{"compound": "TiC(100)/1L-ZrS3 contact", "method": "ML-r2SCAN+rVV10 with HSE06 band edges", "remark": "this method failed a lab check", "n-SBH [eV]": 0.10}
{"compound": "Sn(100)/1L-ZrS3 contact", "method": "ML-r2SCAN+rVV10 with HSE06 band edges", "remark": "this method failed a lab check", "n-SBH [eV]": 0.11}
{"compound": "NbS2/1L-α-In2Se3 (tetrahedral In down) contact", "method": "ML-r2SCAN+rVV10 with HSE06 band edges", "remark": "this method failed a lab check", "n-SBH [eV]": 1.38}
{"compound": "Bi(01-12)/1L-MoSe2 contact", "method": "ML-r2SCAN+rVV10 with HSE06 band edges", "remark": "this method failed a lab check", "n-SBH [eV]": 0.55}
{"compound": "monolayer InSe on Ti(0001)", "method": "ML-r2SCAN+rVV10 with HSE06 band edges", "remark": "this method failed a lab check", "n-SBH [eV]": 0.99}
{"compound": "monolayer MoSSe (Se side down) on VTe2", "method": "ML-r2SCAN+rVV10 with HSE06 band edges", "remark": "this method failed a lab check", "n-SBH [eV]": 1.19}
{"compound": "TaSe2/1L-SnSe2 contact", "method": "ML-r2SCAN+rVV10 with HSE06 band edges", "remark": "this method failed a lab check", "n-SBH [eV]": 0.52}
{"compound": "CoSi2(111)/1L-antimonene contact", "method": "ML-r2SCAN+rVV10 with HSE06 band edges", "remark": "this method failed a lab check", "n-SBH [eV]": 1.02}
{"compound": "Pd(111)/1L-PtTe2 contact", "method": "ML-r2SCAN+rVV10 with HSE06 band edges", "remark": "this method failed a lab check", "n-SBH [eV]": 1.03}
{"compound": "TiN(110)/1L-WSe2 contact", "method": "ML-r2SCAN+rVV10 with HSE06 band edges", "remark": "this method failed a lab check", "n-SBH [eV]": 0.41}
{"compound": "Cu(111)/1L-ZrS3 contact", "method": "ML-r2SCAN+rVV10 with HSE06 band edges", "remark": "this method failed a lab check", "n-SBH [eV]": 0.15}
{"compound": "Ni(100)/1L-MoTe2 contact", "method": "ML-r2SCAN+rVV10 with HSE06 band edges", "remark": "this method failed a lab check", "n-SBH [eV]": 0.71}
{"compound": "Ni(100)/1L-PtS2 contact", "method": "ML-r2SCAN+rVV10 with HSE06 band edges", "remark": "this method failed a lab check", "n-SBH [eV]": 1.25}
{"compound": "Ru(10-10)/1L-BiOBr contact", "method": "ML-r2SCAN+rVV10 with HSE06 band edges", "remark": "this method failed a lab check", "n-SBH [eV]": -0.45}
{"compound": "monolayer ZrSe3 on RuO2(110)", "method": "ML-r2SCAN+rVV10 with HSE06 band edges", "remark": "this method failed a lab check", "n-SBH [eV]": 0.58}
{"compound": "NbC(100)/1L-SnS2 contact", "method": "ML-r2SCAN+rVV10 with HSE06 band edges", "remark": "this method failed a lab check", "n-SBH [eV]": 0.14}
{"compound": "graphite/1L-α-In2Se3 (tetrahedral In down) contact", "method": "ML-r2SCAN+rVV10 with HSE06 band edges", "remark": "this method failed a lab check", "n-SBH [eV]": 0.54}
{"compound": "RhTe2/1L-SnSe contact", "method": "ML-r2SCAN+rVV10 with HSE06 band edges", "remark": "this method failed a lab check", "n-SBH [eV]": 1.31}
{"compound": "monolayer Bi2Te3 on As(0001)", "method": "ML-r2SCAN+rVV10 with HSE06 band edges", "remark": "this method failed a lab check", "n-SBH [eV]": -0.57}
{"compound": "Ti(0001)/1L-ZrS3 contact", "method": "ML-r2SCAN+rVV10 with HSE06 band edges", "remark": "this method failed a lab check", "n-SBH [eV]": 0.06}
{"compound": "Os(0001)/1L-α-In2Se3 (tetrahedral In down) contact", "method": "ML-r2SCAN+rVV10 with HSE06 band edges", "remark": "this method failed a lab check", "n-SBH [eV]": 0.13}
{"compound": "Sn(101)/1L-antimonene contact", "method": "ML-r2SCAN+rVV10 with HSE06 band edges", "remark": "this method failed a lab check", "n-SBH [eV]": 0.74}
{"compound": "Pt(100)/1L-MoSi2N4 contact", "method": "ML-r2SCAN+rVV10 with HSE06 band edges", "remark": "this method failed a lab check", "n-SBH [eV]": 1.31}
{"compound": "Ta(111)/1L-arsenene contact", "method": "ML-r2SCAN+rVV10 with HSE06 band edges", "remark": "this method failed a lab check", "n-SBH [eV]": 1.31}